Surrogate-model predictions

zircon-type ZrSiO4, N–Zr complex (N_O–Zr_i) | ML-HSE (remark: shallow levels aren't counted) | E_CBM - E(0/1−) 0.81 eV